Estimated by a model fitted to DFT

With surrogate r2SCAN+rVV10, we obtain for CuAu (101)/FeB-type TiSi (110) (remark: this method has passed no lab check, and failed one on pairs that react) a work of separation of 2.38 J m-2.

Calculations on bcc Ta (110) on tetragonal BaZrN2 (001) with surrogate r2SCAN+rVV10 (remark: this method failed a lab check: work of separation) yield a work of separation of 0.96 J m-2.

With surrogate r2SCAN+rVV10, we obtain for P6/mmm ScB2(11-20) on I-4 Zr3Te(110) a work of separation of 4.6 J m-2.

With surrogate r2SCAN+rVV10, we obtain for monoclinic Ni3Sn4 (100) on monoclinic TaTe2 (20-1) a work of separation of 1.4 J m-2.

Calculations on fluorite-type NiSi2 (111) on Heusler Co2FeSi (111) with surrogate r2SCAN+rVV10 yield a work of separation of 4.68 J m-2.

Calculations on Sb (0001)/O-terminated delafossite-type PtCoO2 (0001) with surrogate r2SCAN+rVV10 (remark: this method has passed no lab check, and failed one on pairs that react) yield a work of separation of 1.45 J m-2.

Calculations on tetragonal NbP (001) on cubic ScPt3 (100) with surrogate r2SCAN+rVV10 yield a work of separation of 4.83 J m-2.

With surrogate r2SCAN+rVV10, we obtain for cubic NbO (100) on monoclinic As2Se3 (010) (remark: this method failed a lab check: work of separation) a work of separation of 2.31 J m-2.